# Predictions of a model fitted to DFT for possibly hypothetical materials

When a film of Pnnm NiSb2(010) on Pmc21 AlGaN2(100) [wurtzite (11-20)] is calculated with ML-r2SCAN+rVV10 (remark: this method failed a lab check), the interfacial work of separation is 1.05 J m-2.